amorphous SiAsTeS (atomic ratio Si:As:Te:S = 1:17:56:26) by ML-r2SCAN+rVV10 (remark: a learned potential made the glass) → average bond length d_avg 2.577 angstrom
amorphous SbTeSeS (atomic ratio Sb:Te:Se:S = 23:8:53:16) by ML-r2SCAN+rVV10 (remark: a learned potential made the glass) → average bond length d_avg 2.545 angstrom
amorphous Sn16.1Zn12.6Al9Ga1.6O60.7 by ML-r2SCAN+rVV10 (remark: a learned potential made the glass) → average bond length d_avg 1.988 angstrom
amorphous Pb18.6Bi14Ba14O53.5 by ML-r2SCAN+rVV10 (remark: a learned potential made the glass) → average bond length d_avg 2.430 angstrom
amorphous La17.8Ti15.2Mg4.9O62 by ML-r2SCAN+rVV10 (remark: a learned potential made the glass) → average bond length d_avg 2.256 angstrom
amorphous Zr20.3La9.4Mg7.9O62.5 by ML-r2SCAN+rVV10 (remark: a learned potential made the glass) → average bond length d_avg 2.213 angstrom
amorphous AsTeSe (atomic ratio As:Te:Se = 20:33:47) by ML-r2SCAN+rVV10 (remark: a learned potential made the glass) → average bond length d_avg 2.548 angstrom
amorphous GaB (atomic ratio Ga:B = 19:81) by ML-r2SCAN+rVV10 (remark: a learned potential made the glass) → average bond length d_avg 2.042 angstrom
amorphous Zn62In23Ga15 oxide by ML-r2SCAN+rVV10 (remark: a learned potential made the glass) → average bond length d_avg 2.018 angstrom
amorphous Hf59Y23La18 oxide by ML-r2SCAN+rVV10 (remark: a learned potential made the glass) → average bond length d_avg 2.228 angstrom
amorphous AgSe (atomic ratio Ag:Se = 13:87) by ML-r2SCAN+rVV10 (remark: a learned potential made the glass) → average bond length d_avg 2.505 angstrom
amorphous GePTe (atomic ratio Ge:P:Te = 18:20:62) by ML-r2SCAN+rVV10 (remark: a learned potential made the glass) → average bond length d_avg 2.594 angstrom
amorphous In60Ge24Zr16 oxide by ML-r2SCAN+rVV10 (remark: a learned potential made the glass) → average bond length d_avg 2.083 angstrom
amorphous P72Co10Nb9Si9 oxide by ML-r2SCAN+rVV10 (remark: a learned potential made the glass) → average bond length d_avg 1.682 angstrom
amorphous AsTeSe (atomic ratio As:Te:Se = 21:54:25) by ML-r2SCAN+rVV10 (remark: a learned potential made the glass) → average bond length d_avg 2.637 angstrom
amorphous ZnSnTe (atomic ratio Zn:Sn:Te = 40:22:38) by ML-r2SCAN+rVV10 (remark: a learned potential made the glass) → average bond length d_avg 2.717 angstrom
amorphous Si27.5Ca6.3P1.4O64.8 by ML-r2SCAN+rVV10 (remark: a learned potential made the glass) → average bond length d_avg 1.799 angstrom
amorphous Hf85Sr10P5 oxide by ML-r2SCAN+rVV10 (remark: a learned potential made the glass) → average bond length d_avg 2.147 angstrom
amorphous NbTiSi (atomic ratio Nb:Ti:Si = 74:11:15) by ML-r2SCAN (remark: a learned potential made the glass) → average bond length d_avg 2.966 angstrom
melt-quenched amorphous HfO$_{2}$–TiO$_{2}$–La$_{2}$O$_{3}$ (87.6 mol% HfO$_{2}$, 9.3 mol% TiO$_{2}$, 3.1 mol% La$_{2}$O$_{3}$) by ML-r2SCAN+rVV10 (remark: a learned potential made the glass) → average bond length d_avg 2.121 angstrom
amorphous Hf27.1Al5.5Zr1.7O65.8 by ML-r2SCAN+rVV10 (remark: a learned potential made the glass) → average bond length d_avg 2.073 angstrom
amorphous Nb25.4Pb5.6O69 by ML-r2SCAN+rVV10 (remark: a learned potential made the glass) → average bond length d_avg 2.074 angstrom
amorphous GeSbTeSe (atomic ratio Ge:Sb:Te:Se = 27:32:21:20) by ML-r2SCAN+rVV10 (remark: a learned potential made the glass) → average bond length d_avg 2.695 angstrom
amorphous Sb24Ge22Te54 by ML-r2SCAN+rVV10 (remark: a learned potential made the glass) → average bond length d_avg 2.815 angstrom
amorphous Te20.8La15.1O64.2 by ML-r2SCAN+rVV10 (remark: a learned potential made the glass) → average bond length d_avg 2.278 angstrom
amorphous Si22.1Al8B4.7Li1.4O63.8 by ML-r2SCAN+rVV10 (remark: a learned potential made the glass) → average bond length d_avg 1.641 angstrom
amorphous In31.6Zn4.5Ga2.4Sn2O59.5 by ML-r2SCAN+rVV10 (remark: a learned potential made the glass) → average bond length d_avg 2.128 angstrom
amorphous GeSiAsSe (atomic ratio Ge:Si:As:Se = 35:26:6:33) by ML-r2SCAN+rVV10 (remark: a learned potential made the glass) → average bond length d_avg 2.410 angstrom
amorphous GeSbTeSe (atomic ratio Ge:Sb:Te:Se = 22:12:43:23) by ML-r2SCAN+rVV10 (remark: a learned potential made the glass) → average bond length d_avg 2.638 angstrom
amorphous Si–Mg–O–N (27.7 at.% Si, 19.2 at.% Mg, 10.1 at.% O and 43 at.% N) by ML-r2SCAN+rVV10 (remark: a learned potential made the glass) → average bond length d_avg 1.903 angstrom
amorphous Ti22.1Ba11.8Ta2.9O63.2 by ML-r2SCAN+rVV10 (remark: a learned potential made the glass) → average bond length d_avg 2.301 angstrom
amorphous Ta19.8Ti6.9Ge3.3O70 by ML-r2SCAN+rVV10 (remark: a learned potential made the glass) → average bond length d_avg 1.931 angstrom